According to ML-r2SCAN, In$_{8}$Ga$_{5}$Sn (Cm, monoclinic) has a mean linear thermal expansion at 300 K of 21 ppm/K.
At the ML-r²SCAN, quasi-harmonic to first order level, Cu$_{6}$GeSb (P2$_{1}$2$_{1}$2$_{1}$, orthorhombic) shows a mean linear thermal expansion at 300 K by r2SCAN of 20 10⁻⁶/K.
At the ML-r2SCAN level, Ho$_{2}$ZrTi$_{2}$B$_{8}$Ru$_{11}$ (R-3m, rhombohedral) shows a mean linear thermal expansion at 300 K of 7 ppm/K.
At the ML-r²SCAN, quasi-harmonic to first order level, AgSr6N (No. 12) shows a mean linear thermal expansion at 300 K by r2SCAN of 17 10⁻⁶/K.